A fitted model's guesses for possibly hypothetical materials (not calculations):

| Crystal | Space group | Case | Method | Result |
|---|---|---|---|---|
| CuIr3LuB(0001) slab | No. 191 | - | ML-r2SCAN | adsorption energy of H2O calculated with the r²SCAN functional -0.95 eV |
| MoO3 | Pnma | (100) surface | an ML model of the study of adsorption in HSE06 (starting from r2SCAN's structures) | E_ads of CO (HSE06) -0.21 eV |
| PdPtSi2 | P-1 | (01-2) surface | ML-RPBE | RPBE ΔE_ads(*O) -0.68 eV |
| MnPtGe(001) slab | No. 129 | - | ML-RPBE | RPBE ΔE_ads(*S) -0.61 eV |
| Ga2BaO4(001) slab | No. 4 | - | ML-r2SCAN | H adsorption energy (r2SCAN) -0.05 eV |
| Mg8Pt | I4/mmm | (110) surface | ML-r2SCAN | adsorption energy of CO calculated with the r²SCAN functional -0.82 eV |
| Ag3Er2LiGe2Se4(112) slab | No. 129 | - | ML-RPBE | RPBE ΔE_ads(*O) -0.05 eV |
| Ni2MgCe2(001) slab | No. 127 | - | ML-r2SCAN | H adsorption energy (r2SCAN) -0.67 eV |
| In2Nb2ZrMg4(0001) slab | No. 164 | - | ML-RPBE | OOH adsorption energy using the revised PBE functional of Hammer, Hansen and Nørskov 2.37 eV |
| SrSi2(01-11) slab | No. 164 | - | an ML model of the study of adsorption in HSE06+D4 (starting from r2SCAN's structures) | E_ads of OH (HSE06+D4) -1.48 eV |
| Cu2MgGeSe4 | Pmn21 | (010) surface | an ML model of the study of adsorption in HSE06 (starting from r2SCAN's structures) | E_ads of CO (HSE06) -0.42 eV |
| Si2BP(001) slab | No. 25 | - | ML-RPBE | CO adsorption energy using the revised PBE functional of Hammer, Hansen and Nørskov -0.91 eV |
| Co9Lu3B8O19(100) slab | No. 11 | - | an ML model of the study of adsorption in HSE06+D4 (starting from r2SCAN's structures) | ΔE_ads of F (HSE06-D4) -1.25 eV |
| Zn8Cu4Y(103) slab | No. 139 | - | ML-RPBE | RPBE ΔE_ads(*H) -0.20 eV |
| Pd4DyGe3(102) slab | No. 123 | - | ML-RPBE | RPBE ΔE_ads(*O) -0.46 eV |
| Co3Ni4Ge(110) slab | No. 229 | - | ML-RPBE | CO adsorption energy using the revised PBE functional of Hammer, Hansen and Nørskov -1.51 eV |
| PtRu3Cu5Cd3Gd12(210) slab | No. 216 | - | an ML model of the study of adsorption in HSE06 (starting from r2SCAN's structures) | energy of carbon adsorption with the Heyd–Scuseria–Ernzerhof (HSE06) functional 1.84 eV |
| Ca2As2O7(100) slab | No. 74 | - | an ML model of the study of adsorption in HSE06+D4 (starting from r2SCAN's structures) | ΔE_ads of F (HSE06-D4) 0.61 eV |
| MgIr2 | P63/mmc | (10-10) surface | an ML model of the study of adsorption in HSE06+D4 (starting from r2SCAN+rVV10's structures) | E_ads of CO (HSE06+D4) -2.45 eV |
| Co3Ir3Al2 | P4/mmm | (102) surface | an ML model of the study of adsorption in HSE06+D4 (starting from r2SCAN+rVV10's structures) | ΔE_ads of O (HSE06-D4) -0.49 eV |
| Al2Mn4GeSi2(100) slab | No. 12 | - | ML-r2SCAN | F adsorption energy (r2SCAN) -1.51 eV |
| Pt4Y3Si4(121) slab | No. 71 | - | ML-r2SCAN | N adsorption energy (r2SCAN) -1.20 eV |
| Ti2Zr4ErS10(301) slab | No. 136 | - | ML-r2SCAN | adsorption energy of CO calculated with the r²SCAN functional -1.32 eV |
| ScSn2 | Cmmm | (130) surface | ML-r2SCAN | Cl adsorption energy (r2SCAN) -2.21 eV |